At the ML-r2SCAN level, monoclinic Eu(OH)₂Cl (space group P2₁/m) shows an ion-clamped dielectric constant of 3.86.